Surrogate-model predictions

{"compound": "α-quartz SiO2", "system": "Cd substituting for Si immediately neighbouring the Ge-on-Si substitution", "method": "ML-predicted HSE06", "complex binding energy with E_F at the conduction band's bottom [eV]": -0.57}
{"compound": "wurtzite GaN", "system": "Te_N substitutional defect directly beside an interstitial N atom", "method": "ML-HSE06", "E_B (neutral) [eV]": 1.15}